# Approximate values from a learned model for possibly hypothetical materials (not simulated directly)

With an ML model of a dielectric-dependent hybrid + spin-orbit coupling, we obtain for a BiInO3/SrHf0.25Ti0.75O3 heterostructure, strained to SrTiO3 (001) (remark: this method failed a lab check) an electron barrier from the first layer into the second of -0.7 eV.

Calculations on a Sr0.5Pb0.5TiO3/PbSnO3 heterostructure, strained to LaInO3 (001) with an ML model of a dielectric-dependent hybrid + spin-orbit coupling (remark: this method failed a lab check) yield an electron barrier from the first layer into the second of 0.0 eV.

Calculations on a β-Al0.75In0.5Ga0.75O3/β-AlGaO3 heterostructure, strained to β-Al0.5In0.25Ga1.25O3 (001) with an ML model of a dielectric-dependent hybrid + spin-orbit coupling (remark: this method failed a lab check) yield an electron barrier from the first layer into the second of 0.8 eV.

Calculations on SrSnO3/CaHfO3 on SrZr0.75Sn0.25O3(001) with an ML model of a dielectric-dependent hybrid + spin-orbit coupling (remark: this method failed a lab check) yield an electron barrier from the first layer into the second of 2.7 eV.

Calculations on a β-Al0.75In0.25GaO3/β-Al1.25In0.25Ga0.5O3 heterostructure, strained to β-Al0.5In0.25Ga1.25O3 (001) with an ML model of a dielectric-dependent hybrid + spin-orbit coupling (remark: this method failed a lab check) yield an electron barrier from the first layer into the second of 0.2 eV.

Calculations on SrZr0.25Sn0.75O3/KNbO3 on Ba0.5Pb0.5ZrO3(001) with an ML model of a dielectric-dependent hybrid + spin-orbit coupling (remark: this method failed a lab check) yield an electron barrier from the first layer into the second of -1.6 eV.

With an ML model of a dielectric-dependent hybrid + spin-orbit coupling, we obtain for a PbZr0.75Ti0.25O3/PbSnO3 heterostructure, strained to Sr0.5Pb0.5Hf0.75Ti0.25O3 (001) (remark: this method failed a lab check) an electron barrier from the first layer into the second of -0.4 eV.

With an ML model of a dielectric-dependent hybrid + spin-orbit coupling, we obtain for β-In0.5Ga1.5O3/β-Al0.5In0.5GaO3 on β-AlIn0.25Ga0.75O3(010) (remark: this method failed a lab check) an electron barrier from the first layer into the second of 0.4 eV.